SnTiSb (Fddd), Sn vacancy migration, path: the easiest by ML-r2SCAN on a learned potential's paths -> migration barrier 0.59 eV
(104)-oriented TlCu₃Mg₄ surface (P4/mmm) by ML-DFT-r2SCAN -> vacuum work function 3.91 eV
RuO₂ (110)–single-layer MoSi₂N₄ interface by ML-r2SCAN+rVV10 -> unrelaxed W_sep 0.39 J m⁻²
orthorhombic PdS₂ (001)/cubic Na₂Se (110) junction by ML-r2SCAN+rVV10 with HSE06 band edges -> band offset VBM(film) − VBM(substrate) 0.53 eV
(0001)-oriented Y₂La surface (P6₃/mmc) by ML-r2SCAN+rVV10 -> E_surf 1.07 J m⁻²
(100)-oriented Ga₂Zn₂Ca surface (P2₁/m) by ML-DFT-r2SCAN -> E_surf 0.97 J m⁻²
C₁₆H₂₈Cl₆CaO₄ (P1̄) by ML-r2SCAN+rVV10 -> ΔEf -0.48 eV per atom
Rb3AuO (P63/mmc) by ML-r2SCAN and r2SCAN+rVV10 -> static εr 9.6
Pt₆SrP₂ (Pa3̄), Pt–P antisite pair, charge: 0 by ML-DFT-r2SCAN -> antisite pair formation energy (nearby sites) 2.55 eV
amorphous Si48Hf36Al16 oxide by ML-DFT-r2SCAN (remark: a learned potential made the glass) -> static relative permittivity 8.2
Dy2Pt7In16 (Cmmm) by ML-DFT-r2SCAN -> intraband plasma frequency 4.19 eV
BiCd₂SbO₆ (P1̄), V_O by ML-DFT-HSE06 (remark: further charges may be stable) -> (0/-1) acceptor level above the valence band 2.93 eV
Rb₂ZrP₂O₈ (P1) by ML-DFT-r2SCAN -> effective hole mass 13.3 m0
KZn(CO3)F (Pmc21) by ML-r2SCAN and HSE06 -> static εr 6.46
amorphous SiO₂–SrO (83 mol% SiO₂, 17 mol% SrO) by ML-DFT-r2SCAN (remark: a learned potential made the glass) -> static relative permittivity 5.57
C₄H₈ClN (P2₁/c) by ML-DFT-HSE06 -> high-frequency dielectric constant 2.51
Pb (001)/M′-fergusonite-structured YTaO₄ (1̄11) by ML-r2SCAN+rVV10 with HSE06 band edges -> barrier height ΦBn 1.49 eV
β-Al₁.₂₅In₀.₂₅Ga₀.₅O₃/β-AlIn₀.₂₅Ga₀.₇₅O₃ heterojunction, coherently strained to (001)-oriented β-Ga₂O₃ by an ML model of a dielectric-dependent hybrid+SOC (remark: this method failed a lab check) -> band offset VBM(first layer) − VBM(second layer) -0.08 eV
Be₂KF₅ (C2) by ML-DFT-r2SCAN -> effective hole mass 13.8 m0
TiTe on 6H-SiC(0001) by ML-DFT-r2SCAN -> γ_int 1.50 J m⁻²
monolayer WS2 on NiAl(110) by ML-r2SCAN+rVV10 with HSE06 band edges (remark: this method failed a lab check) -> barrier height ΦBn 0.68 eV
YTe3 (Cmcm), Y migration by the interstitial mechanism, path: the easiest by ML-r2SCAN+rVV10 on a learned potential's paths -> migration barrier 0.68 eV
a-SiO₂/a-HfO₂ interface with AlO_x interlayer (Al dose 3.6×10¹⁴ cm⁻²) by ML-DFT-r2SCAN (remark: a learned potential made the glass; this method failed a lab check; the HfO2 is largely crystalline) -> Vth shift 0.200 V
W(V) alloy at 550 K by ML-DFT-r2SCAN -> segregation free energy at grain boundaries (ΔF_seg) -0.19 eV